The following values are all machine-learning estimates of the named functional's results, rather than calculations or measurements. Some random noise has been added.

Next is a layer of Al(111) on a substrate of B-ended aluminium diboride-type HfB2(0001) with an amount of C equivalent to 1/3 ML sandwiched between them (remark: not checked against measurements), where surrogate r2SCAN puts the relaxed work of separation (impurity left on the energetically preferred surface) at 2.05 J/m2.
Evaluating the interface segregation energy (referenced to the dopant inside the semiconductor, negative if the best interface site attracts it) for S at an interstitial site at the interface between NbSi2 and SiGe(110) (remark: an idealized interface) with surrogate r2SCAN gives -2.7 eV.
The surrogate r2SCAN result for the minimum segregation energy (interface minus semiconductor interior, at the most favourable site) of an interstitial Sc atom in the interfacial region of Y2In/SiGe(001) (remark: an idealized interface) is -3.4 eV.
Property: interfacial dopant segregation energy; system: interstitial Cl in the interfacial region of Ga/Si(001) (remark: an idealized interface); surrogate r2SCAN value: -4.1 eV.
Modelling a monovacancy with two Ga and two Bi substituted in its first shell in silicon with surrogate HSE06, one finds that the full dissociation energy (cost of separating the cluster into a vacancy and individual dopants, all neutral) is about 6.7 eV.
The surrogate r2SCAN+rVV10 prediction for the relaxed separation work of Ga(010)/WSi2(101) (molybdenum disilicide structure) with S at 11.1 atoms per nm² between film and substrate (remark: this method has passed no lab check, and failed one on pairs that react) is about 1.09 J/m2.
In the surrogate r2SCAN description of P substituting for Ge where ScAs meets Ge(111) (remark: an idealized interface), the energy of segregation (dopant at the optimal interface site minus dopant in the semiconductor) is -0.4 eV.
